Compound, Space group, Functional, ωp [eV]
CaPdGe11, C2/m, ML-r2SCAN, 2.86